A fitted model's guesses for materials that may not exist (not calculations).

ML-r²SCAN+rVV10 gives SbOI in bilayer form (remark: this method failed a lab check) an interlayer separation energy of 0.255 J/m2.

ML-r²SCAN+rVV10 predicts that HfGeTe4 in bilayer form (remark: this method failed a lab check) has an interlayer separation energy of 0.345 J/m2.

ML-r²SCAN+rVV10 predicts that SiTe in bilayer form (remark: this method failed a lab check) has an interlayer separation energy of 0.300 J/m2.

ML-r²SCAN+rVV10 predicts that Au2Se3O10 in bilayer form (remark: this method failed a lab check) has an interlayer separation energy of 0.396 J/m2.

ML-r²SCAN+rVV10 predicts that AlGeTe3 in bilayer form (remark: this method failed a lab check) has an interlayer separation energy of 0.249 J/m2.

ML-r²SCAN+rVV10 gives bilayer Bi2Te5 (remark: this method failed a lab check) an interlayer separation energy of 0.333 J/m2.

ML-r²SCAN+rVV10 gives BaPS3 in bilayer form (remark: this method failed a lab check) an interlayer separation energy of 0.238 J/m2.

ML-r²SCAN+rVV10 predicts that NbOsTe2 in bilayer form (remark: this method failed a lab check) has an interlayer separation energy of 0.391 J/m2.

ML-r²SCAN+rVV10 predicts that MgI2O6 in bilayer form (remark: this method failed a lab check) has an interlayer separation energy of 0.714 J/m2.

ML-r²SCAN+rVV10 predicts that OsTeSe4 in bilayer form (remark: this method failed a lab check) has an interlayer separation energy of 0.351 J/m2.

ML-r²SCAN+rVV10 predicts that GaTe in bilayer form (remark: this method failed a lab check) has an interlayer separation energy of 0.232 J/m2.

ML-r²SCAN+rVV10 gives IrPS3 in bilayer form (remark: this method failed a lab check) an interlayer separation energy of 0.314 J/m2.

ML-r²SCAN+rVV10 predicts that bilayer TaPd2Te3 (remark: this method failed a lab check) has an interlayer separation energy of 0.367 J/m2.

ML-r²SCAN+rVV10 predicts that TaBiS4 in bilayer form (remark: this method failed a lab check) has an interlayer separation energy of 0.278 J/m2.

ML-r²SCAN+rVV10 predicts that Al3Te2 in bilayer form (remark: this method failed a lab check) has an interlayer separation energy of 0.262 J/m2.

ML-r²SCAN+rVV10 predicts that CaTe2 in bilayer form (remark: this method failed a lab check) has an interlayer separation energy of 0.319 J/m2.